Machine-learning estimates, not calculations

Formula & Functional & Remark & Work of separation [J/m²] \\
\hline
R$\bar{3}$c Ni$_{3}$C(10$\bar{1}$4)/Fm$\bar{3}$m BaSe(100) & ML-predicted r2SCAN+rVV10 & this method failed a lab check: work of separation & 1.46 \\